Surrogate-model predictions

{"compound": "I41/amd LuVO4(100) on Pbcn MgTe2O5(010)", "method": "ML-estimated r²SCAN+rVV10", "work of separation (WoS) [J/m2]": 1.07}
{"compound": "HfMo2(100) (Fd-3m) on a PtIn2(111) (Fm-3m) substrate", "method": "ML-estimated r²SCAN+rVV10", "work of separation (WoS) [J/m2]": 3.21}
{"compound": "R-3m MoB2(01-12) on Fdd2 Ba3P4(010)", "method": "ML-estimated r²SCAN+rVV10", "remark": "this method failed a lab check: work of separation", "work of separation (WoS) [J/m2]": 2.15}
{"compound": "P3112 V6C5(0001) on Fm-3m Rb2Te(111)", "method": "ML-estimated r²SCAN+rVV10", "remark": "this method failed a lab check: work of separation", "work of separation (WoS) [J/m2]": 0.44}